Estimated by a model fitted to DFT

ML-r2SCAN+rVV10 predicts that P-3m1 BaMg2As2(0001) on P63mc ZnS(0001)A [4H polytype] has an interface separation energy of 0.54 J m-2.
ML-r2SCAN+rVV10 predicts that the interface between TiAl(101) and RuB₂(110) (remark: this method has passed no lab check, and failed one on pairs that react) has a work of interfacial separation per unit area of 4.3 J m-2.
ML-r2SCAN+rVV10 predicts that the interface between Tl(0001) and NbO(110) (remark: this method has passed no lab check, and failed one on pairs that react) has a work of interfacial separation per unit area of 1.69 J m-2.
ML-r2SCAN+rVV10 predicts that tetragonal BiOI(001) on top of cubic ZnSe₂(100) has an interface separation energy of 0.23 J m-2.
ML-r2SCAN+rVV10 predicts that orthorhombic BaZnOS(110) on top of tetragonal HfSiO₄(100) has an interface separation energy of 1.27 J m-2.
ML-r2SCAN+rVV10 predicts that tetragonal V₃B₂(201) on top of monoclinic As₂S₃(010) (remark: this method failed a lab check: work of separation) has an interface separation energy of 2.6 J m-2.
ML-r2SCAN+rVV10 predicts that I4/mmm TiGa3(001) on Pnma Sr2Ge(001) (remark: this method failed a lab check: work of separation) has an interface separation energy of 1.36 J m-2.
ML-r2SCAN+rVV10 gives I4/mcm W5Si3(110) on Pm-3m FeRh(110) an interface separation energy of 4.28 J m-2.
ML-r2SCAN+rVV10 gives tetragonal Sr₂Nb₅O₉(001) on top of orthorhombic Ca₂Si(100) (remark: this method failed a lab check: work of separation) an interface separation energy of 1.82 J m-2.
ML-r2SCAN+rVV10 predicts that Pm-3m Ni3Si(110) on R3m NiS(11-20) has an interface separation energy of 2.98 J m-2.
ML-r2SCAN+rVV10 predicts that cubic CsBr(110) on top of tetragonal Sr₄P₂O(101) has an interface separation energy of 0.4 J m-2.
ML-r2SCAN+rVV10 gives rhombohedral Bi(011̄2) on top of monoclinic NdPO₄(010) (remark: this method failed a lab check: work of separation) an interface separation energy of 0.24 J m-2.